Estimated by a model fitted to DFT

bcc Na(100)/cubic BAs(100); surrogate r2SCAN+rVV10 (remark: this method failed a lab check: work of separation); work of interfacial separation 1.09 J m-2
CsCl-type SmRh(100)/ferroelectric orthorhombic ZrO2(100); surrogate r2SCAN+rVV10 (remark: this method failed a lab check: work of separation); work of interfacial separation 2.32 J m-2
bcc Nb(110)/tetragonal Ca2ZnN2(110); surrogate r2SCAN+rVV10 (remark: this method failed a lab check: work of separation); work of interfacial separation 2.61 J m-2
hexagonal Hf(0001)/orthorhombic Ag2SO4(011); surrogate r2SCAN+rVV10 (remark: this method failed a lab check: work of separation); work of interfacial separation 2.86 J m-2